ML-r²SCAN+rVV10 predicts that Cs2Ag2ZrSe4 (C222) has a ΔEf of -1.18 eV per atom.
ML-r²SCAN predicts that Ba₃Gd₄O₉ (barium gadolinium oxide) (#182) has a bulk elastic modulus of 103 GPa.
ML-r²SCAN+U gives Sr2VF7 (P21/c) a conduction-band effective mass of 47 m_e.
ML-r²SCAN gives MgMo on top of a-HfO₂ (remark: a learned potential made the glass) a W_sep (unrelaxed) of 1.93 J/m2.
ML-r²SCAN with hybrid band edges gives a-Be₀.₆Ta₀.₄O₁.₆/1L-WSe₂ (remark: a learned potential made the glass; this method failed a lab check) a conduction band offset (CBO, Be₀.₆Ta₀.₄O₁.₆ minus WSe₂) of 1.08 eV.
ML-r²SCAN predicts that SiCoTe₃ (#123) has a bulk elastic modulus of 25.8 GPa.
ML-r²SCAN with hybrid band edges predicts that a-Al₀.₈Y₀.₂O₁.₅/1L-WSe₂ (remark: a learned potential made the glass; this method failed a lab check) has a conduction band offset (CBO, Al₀.₈Y₀.₂O₁.₅ minus WSe₂) of 1.67 eV.
ML-r²SCAN gives Mg₃Si₂Ge₄B₆ (#111) a bulk elastic modulus of 118 GPa.
ML-r²SCAN+rVV10 predicts that Tl₂Ce₅Rb₃H₁₀Br₄₀ (#2) has a conduction-band effective mass of 48 m_e.
ML-HSE predicts that Mo(Se) in Cu₂AgPSe₄ (#121) (remark: further charges may be stable) has a (0/-) CTL above the VBM of 0.83 eV.
ML-r²SCAN on a learned potential's paths gives migration of the In vacancy in Ti₉In₄C₆ (titanium indium carbide) (#156) (path: the easiest) a migration energy ΔEm of 0.66 eV.
ML-r²SCAN gives Ba₁₈HfMo₃O₂₁ (barium hafnium molybdenum oxide) (#146) a predicted band gap Eg of 0.09 eV.